Surrogate-model predictions

compound & theory & remark & work of separation [J/m²] \\
\hline
cubic iron(110)/orthorhombic palladium monosilicide (101) interface & ML-r²SCAN+rVV10 & - & 3.69 \\
tetragonal PdHg(110)/orthorhombic copper selenophosphate (010) interface & ML-r²SCAN+rVV10 & this method failed a lab check: work of separation & 0.95 \\
Pbcn W2C(101) on P42/mnm Ti2N(110) & ML-r²SCAN+rVV10 & - & 6.46 \\
hexagonal nickel nitride (0001)/hexagonal SrAgP(10-10) interface & ML-r²SCAN+rVV10 & this method failed a lab check: work of separation & 2.01 \\
cubic hafnium dodecaboride (100)/cubic zirconium nitride (100) interface & ML-r²SCAN+rVV10 & - & 2.93 \\
Pm-3n Nb3Te(111) on Fm-3m Na2O(111) & ML-r²SCAN+rVV10 & this method failed a lab check: work of separation & 1.81 \\
cubic strontium chloride (111)/hexagonal zinc sulfide (0001)A interface & ML-r²SCAN+rVV10 & - & 0.48 \\
Rh(111) on YVO4(110) (zircon structure) & ML-r²SCAN+rVV10 & this method failed a lab check: a work of adhesion's change between two substrates & 1.01 \\
cubic Co2MnSi(111)/hexagonal zinc sulfide (0001)B interface & ML-r²SCAN+rVV10 & this method failed a lab check: work of separation & 2.06 \\
Pm-3m SrHg(100) on Fd-3m NdPt2(110) & ML-r²SCAN+rVV10 & - & 2.38 \\
hexagonal titanium silicon carbide (0001)/orthorhombic ZrPtGe(001) interface & ML-r²SCAN+rVV10 & - & 4.44 \\
tetragonal iridium oxide (110)/rhombohedral nickel chloride (0001) interface & ML-r²SCAN+rVV10 & this method failed a lab check: work of separation & 0.37 \\
Fm-3m Al(110) on Pbca PdSe2(001) & ML-r²SCAN+rVV10 & this method failed a lab check: work of separation & 0.94 \\
orthorhombic YGe3(010)/cubic zinc selenide (110) interface & ML-r²SCAN+rVV10 & this method failed a lab check: work of separation & 1.32 \\
hexagonal titanium diboride (0001)/monoclinic manganese phosphorus trisulfide (001) interface & ML-r²SCAN+rVV10 & this method failed a lab check: work of separation & 3.37 \\
rhombohedral HgIn(11-20)/orthorhombic dicalcium silicide (001) interface & ML-r²SCAN+rVV10 & this method failed a lab check: work of separation & 1.43 \\